# Learned estimates of DFT results for known or invented materials (not calculations)

## film of MgO2H2(0001) on Ar(111)
ML-r2SCAN+rVV10 results
remark: this method failed a lab check
work of separation: 0.12 J/m²

## PbCuO2(100) in Imma, no. 74
ML-r2SCAN meta-GGA results
ionization energy: 4.62 eV